ML estimates:

Task: estimate the ML-r2SCAN result for TmTeO4Cl (P-1) (at 300 K).
Answer: isotopically pure lattice thermal conductivity 2.3 W/(m K)

Q: What does ML-HSEsol give for Mg2(NH2)Cl3 (P2221)?
A: The predicted band gap is 6.3 eV.

Task: estimate the ML-r²SCAN+rVV10 with HSE06 band edges result for Fm-3m PbSe(100) on Pnnm InS(101).
Answer: valence offset (film less substrate) 0.8 eV

Task: estimate the ML-r²SCAN+rVV10 result for Na5WSbSe8 (Pnc2).
Answer: mean lattice thermal conductivity with one isotope of each element at 300 K by the Boltzmann equation in r2SCAN 0.4 W/(m K)

Task: estimate the ML-r²SCAN+rVV10 result for CaMnTiN3 (Pnma).
Answer: energy of formation -1.3 eV/atom

Q: What does ML-r2SCAN give for HfH2TeO6 (P1)?
A: The hole mass is 3 m_e.

Q: What does ML-r2SCAN give for 53.8ZrO2·38.7TiO2·7.5Al2O3 glass (remark: a learned potential made the glass)?
A: The static dielectric constant is 23.

Task: estimate the ML-r2SCAN result for 96.9ZnO·3.1In2O3 glass (remark: a learned potential made the glass).
Answer: static dielectric constant 12